Estimates for ideal, clean interfaces

At the ML-estimated r2SCAN+rVV10 level, P-6m2 NbN(10-10) on F-43m ZnS(110) (remark: this method failed a lab check: work of separation) shows a work of separation of 0.35 J/m².

According to ML-estimated r2SCAN+rVV10, MgCu2(100) [Fd-3m] deposited on Nb3Ge(100) [Pm-3n] has a work of separation of 3.54 J/m².

According to ML-estimated r2SCAN+rVV10, LaNi2(100) [Fd-3m] deposited on Pd3Sn(100) [Pm-3m] has a work of separation of 3.31 J/m².

At the ML-estimated r2SCAN+rVV10 level, Ti3AlN(100) [Pm-3m] deposited on TaGe2(0001) [P6222] shows a work of separation of 3.39 J/m².

According to ML-estimated r2SCAN+rVV10, ThCl4(101) [I41/amd] deposited on Cu2HgSiTe4(110) [I-42m] has a work of separation of 0.34 J/m².

According to ML-estimated r2SCAN+rVV10, LaPd3(100) [Pm-3m] deposited on LiPb(11-20) [R-3m] has a work of separation of 2.32 J/m².

At the ML-estimated r2SCAN+rVV10 level, the OsO2(101)/La(001) interface (remark: this method has passed no lab check, and failed one on pairs that react) shows a work of separation of 4.02 J/m².

According to ML-estimated r2SCAN+rVV10, R32 Ni3S2(10-11) on P63/mmc Ti2AlC(0001) has a work of separation of 3.86 J/m².

According to ML-estimated r2SCAN+rVV10, Fm-3m PbTe(100) on Pcca BiGaO3(100) has a work of separation of 0.51 J/m².

At the ML-estimated r2SCAN+rVV10 level, Pnnm PtO2(010) on Fm-3m CaTe(100) shows a work of separation of 1.48 J/m².

At the ML-estimated r2SCAN+rVV10 level, BaZrN2(001) [P4/nmm] deposited on CuAlO2(01-12) [R-3m] shows a work of separation of 0.85 J/m².

At the ML-estimated r2SCAN+rVV10 level, P63mc InN(11-20) on R-3m CuAlO2(01-12) shows a work of separation of 1.29 J/m².

According to ML-estimated r2SCAN+rVV10, Pt(100) [Fm-3m] deposited on Cs2SnCl6(100) [Fm-3m] (remark: this method failed a lab check: work of separation) has a work of separation of 0.41 J/m².

At the ML-estimated r2SCAN+rVV10 level, P-3m1 TiTe2(0001) on Pm-3m YPt3(111) shows a work of separation of 1.37 J/m².

At the ML-estimated r2SCAN+rVV10 level, CaCl2(110) [Pnnm] deposited on PbI2(0001) [P63mc] shows a work of separation of 0.14 J/m².

According to ML-estimated r2SCAN+rVV10, P42/nmc Nb4O5(201) on P63mc ZnO(0001)A (remark: this method failed a lab check: work of separation) has a work of separation of 2.73 J/m².

At the ML-estimated r2SCAN+rVV10 level, RhSi(100) [P213] deposited on ZnSb2O6(100) [P42/mnm] (remark: this method failed a lab check: work of separation) shows a work of separation of 2.27 J/m².

At the ML-estimated r2SCAN+rVV10 level, I4/mcm Ir3Si(110) on Pnnm Bi2O2S(110) (remark: this method failed a lab check: work of separation) shows a work of separation of 1.92 J/m².

At the ML-estimated r2SCAN+rVV10 level, Ti3Al(10-10) [P63/mmc] deposited on Cu2HgSiTe4(110) [I-42m] (remark: this method failed a lab check: work of separation) shows a work of separation of 2.92 J/m².

According to ML-estimated r2SCAN+rVV10, TmAu(100) [Pm-3m] deposited on GaN(110) [F-43m] (remark: this method failed a lab check: work of separation) has a work of separation of 2.79 J/m².

At the ML-estimated r2SCAN+rVV10 level, PtGe(001) [Pnma] deposited on Cu2SnTe3(010) [Imm2] shows a work of separation of 1.08 J/m².

According to ML-estimated r2SCAN+rVV10, ZrTe2(0001) [P-3m1] deposited on TiO2(101) [P42/mnm] (remark: this method failed a lab check: work of separation) has a work of separation of 0.28 J/m².

At the ML-estimated r2SCAN+rVV10 level, TiAl(101) [P4/mmm] deposited on IrO2(110) [P42/mnm] shows a work of separation of 4.69 J/m².

At the ML-estimated r2SCAN+rVV10 level, Ba3In2O6(001) [I4/mmm] deposited on InGaP2(001) [P-4m2] [zincblende (100)] shows a work of separation of 1.03 J/m².

At the ML-estimated r2SCAN+rVV10 level, Pnma K2SO4(001) on P21/c LaTaO4(001) shows a work of separation of 0.85 J/m².

At the ML-estimated r2SCAN+rVV10 level, Ti3Al(10-10) [P63/mmc] deposited on ZnSnF6(11-20) [R-3] (remark: this method failed a lab check: work of separation) shows a work of separation of 3.86 J/m².

At the ML-estimated r2SCAN+rVV10 level, the O-terminated PtCoO2(0001)/Sc(0001) interface (remark: this method has passed no lab check, and failed one on pairs that react) shows a work of separation of 6.41 J/m².

At the ML-estimated r2SCAN+rVV10 level, TiSi2(001) [Fddd] deposited on NbAs2(001) [C2/m] shows a work of separation of 3.07 J/m².

At the ML-estimated r2SCAN+rVV10 level, ScS(100) [Fm-3m] deposited on Mg4Nb2O9(0001) [P-3c1] (remark: this method failed a lab check: work of separation) shows a work of separation of 0.68 J/m².

According to ML-estimated r2SCAN+rVV10, ZrB2(10-11) [P6/mmm] deposited on Ni3P(101) [I-4] has a work of separation of 3.84 J/m².

According to ML-estimated r2SCAN+rVV10, P63/mmc ScTe(10-11) on P-6m2 WC(10-10) has a work of separation of 2.55 J/m².

According to ML-estimated r2SCAN+rVV10, CuAu(001) [P4/mmm] deposited on AlSb(110) [F-43m] (remark: this method failed a lab check: work of separation) has a work of separation of 1.97 J/m².